## PdScC [P4₂/mmc]
ML-DFT (r2SCAN) results
sunlight absorbed by an opaque piece: 51.0 %

## In₂Pt [I4/mcm]
ML-DFT (r2SCAN) results
sunlight absorbed by an opaque piece: 28.1 %

## PbPd₄GaIn₁₆Ba [P4/mmm]
ML-DFT (r2SCAN) results
sunlight absorbed by an opaque piece: 23.8 %

## Ga₃Pd₄Ca₂As [P4mm]
ML-DFT (r2SCAN) results
sunlight absorbed by an opaque piece: 33.6 %